Rough figures, taken from calculations and perturbed at random.

The approximate r2SCAN+rVV10 with HSE06 band edges value of the electron barrier from the lower sheet into the upper for BiOCl on PbO is -3.03 eV.
The approximate r2SCAN+rVV10 with HSE06 band edges value of the electron barrier from the lower sheet into the upper for the InSe/GeH vdW heterojunction is about -1.33 eV.
Estimated electron barrier from the lower sheet into the upper for the GaSe/GaGeTe vdW heterojunction (approximate r2SCAN+rVV10 with HSE06 band edges): about 0.03 eV.
For a system consisting of the HfSeS/MoₓW₁₋ₓTe₂ (x = 0.25) vdW heterojunction (remark: unreliable, as it has next to no gap), the approximate r2SCAN+rVV10 with HSE06 band edges electron barrier from the lower sheet into the upper is -1.01 eV.
We consider ZrNBr on WS2, for which the approximate r2SCAN+rVV10 with HSE06 band edges electron barrier from the lower sheet into the upper is -0.41 eV.
Approximate r2SCAN+rVV10 with HSE06 band edges puts the electron barrier from the lower sheet into the upper for the MoSSe/HfSSe vdW heterojunction at 0.71 eV.
The short answer is that the approximate r2SCAN+rVV10 with HSE06 band edges electron barrier from the lower sheet into the upper for the GaS/WSe₂ vdW heterojunction is -0.1 eV.
